{"compound": "rhombohedral Al2BaSb2O7", "space_group": "R32", "system": "H interstitial defect, at the defect's most favorable μ limit", "method": "ML-r²SCAN with HSE06 band edges", "remark": "further charges may be stable", "E_form (EF at midgap) [eV]": 0.9}
{"compound": "Ag6As4S9", "space_group": "P1", "system": "N on S's site, in the growth that favours it most", "method": "ML-r²SCAN with HSE06 band edges", "remark": "further charges may be stable", "E_form (EF at midgap) [eV]": 2.4}